Zr5Ti4 (space group P6/mmm)
functional: ML-r2SCAN
estimated band-gap energy: 0.00 eV

crystalline Hf3Ta electrode on a-ZrO2
functional: ML-r2SCAN
remark: a learned potential made the glass; this method failed a lab check
metal gate effective work function: 3.58 eV